Cs vacancy (V_{Cs}) diffusion in CsBiSiS4 in P21/c (ion charge: 2, path: the easiest) was studied in ML-HSE06 on a learned potential's paths, where its E_mig equals 0.61 eV. Ge vacancy (V_{Ge}) diffusion in GeSb4S7 in P-3m1 (ion charge: 2, path: the easiest) was studied in ML-r2SCAN+rVV10 on a learned potential's paths, where its E_mig equals 1.29 eV. Cd diffusing interstitially in Li2CdSnMo6S20 in P-1 (ion charge: 1, path: the easiest) was studied in ML-HSE06 on a learned potential's paths, where its E_mig equals 0.60 eV. Within ML-r2SCAN on a learned potential's paths, Ge vacancy (V_{Ge}) diffusion in TiGe in Cmcm (path: the easiest) is found to have an E_mig of 0.47 eV. Within ML-HSE06 on a learned potential's paths, O vacancy (V_{O}) diffusion in Ta2O5 (ditantalum pentoxide) in C2/m (ion charge: -2, path: the easiest) is found to have an E_mig of 1.02 eV. F migration by the interstitial mechanism in KMnCl2F in P4/mmm (charge: -1, path: the easiest) was studied in ML-r2SCAN+U on a learned potential's paths, where its E_mig equals 0.13 eV. Within ML-HSE06 on a learned potential's paths, Bi vacancy (V_{Bi}) diffusion in Bi3AsS3 in P21/m (ion charge: 1, path: the easiest) is found to have an E_mig of 0.81 eV. Within ML-r2SCAN on a learned potential's paths, O vacancy (V_{O}) diffusion in Sr2CuO3 (distrontium copper trioxide) in Immm (ion charge: -2, path: the easiest) is found to have an E_mig of 1.16 eV. Pt vacancy (V_{Pt}) diffusion in PtSb2Te5 in R-3m (path: the easiest) was studied in ML-r2SCAN on a learned potential's paths, where its E_mig equals 2.25 eV. Within ML-HSE06 on a learned potential's paths, Cd vacancy (V_{Cd}) diffusion in Cd3MoN4 in Pmn21 (ion charge: 2, path: the easiest) is found to have an E_mig of 0.93 eV. Within ML-HSE06 on a learned potential's paths, Ca diffusing interstitially in Ca3BiN in Pm-3m (ion charge: 2, path: the easiest) is found to have an E_mig of 0.35 eV. Within ML-r2SCAN on a learned potential's paths, S diffusing interstitially in NdLaS3 in R3c (path: the easiest) is found to have an E_mig of 0.64 eV. Mg vacancy (V_{Mg}) diffusion in rocksaline MgWN2 (ion charge: 2, path: the easiest) was studied in ML-r2SCAN on a learned potential's paths, where its E_mig equals 2.30 eV. Zn migration by the vacancy mechanism in ZnS in P63mc (charge: 2, path: the easiest) was studied in ML-HSE06 on a learned potential's paths, where its E_mig equals 1.21 eV. B vacancy (V_{B}) diffusion in K3BP2 in P4/mbm (path: the easiest) was studied in ML-r2SCAN on a learned potential's paths, where its E_mig equals 1.14 eV. Within ML-r2SCAN on a learned potential's paths, C vacancy (V_{C}) diffusion in Ta3GeC in Cmcm (path: the easiest) is found to have an E_mig of 2.98 eV. In vacancy (V_{In}) diffusion in Y14ScIn in P4/mmm (path: the easiest) was studied in ML-r2SCAN on a learned potential's paths, where its E_mig equals 1.96 eV. Zr vacancy (V_{Zr}) diffusion in Zr5Ge3 in I4/mcm (path: the easiest) was studied in ML-r2SCAN on a learned potential's paths, where its E_mig equals 1.03 eV. Eu vacancy (V_{Eu}) diffusion in EuCo2Ga9 in P6/mmm (path: the easiest) was studied in ML-r2SCAN on a learned potential's paths, where its E_mig equals 2.08 eV. Within ML-HSE06 on a learned potential's paths, In diffusing interstitially in In3AsS6 in P1 (ion charge: 2, path: the easiest) is found to have an E_mig of 0.84 eV. Within ML-HSE06 on a learned potential's paths, Fe migration by the vacancy mechanism in Ni2FeGaMo2O8 in P-1 (charge: 2, path: the easiest) is found to have an E_mig of 1.24 eV. Co migration by the vacancy mechanism in KY4CoNi2C9 in Pmn21 (path: the easiest) was studied in ML-r2SCAN on a learned potential's paths, where its E_mig equals 2.17 eV. Within ML-r2SCAN on a learned potential's paths, Rh migration by the vacancy mechanism in MnRh3Sb4 in P2/m (path: the easiest) is found to have an E_mig of 1.86 eV. Ba diffusing interstitially in BaPdBC in P4/nmm (path: the easiest) was studied in ML-r2SCAN on a learned potential's paths, where its E_mig equals 0.69 eV.